Compound & Space group & System & Functional & Result \\
\hline
barium aluminum phosphide (Ba$_{3}$Al$_{2}$P$_{4}$) & No. 15 & (001) surface plane & ML-r²SCAN & offset of occupied surface levels above the VB edge 0.192 eV \\
Ba2Cu5P4 & Fmmm & - & ML-r²SCAN & interband imaginary permittivity ε″ at 0.75 eV 16.0 \\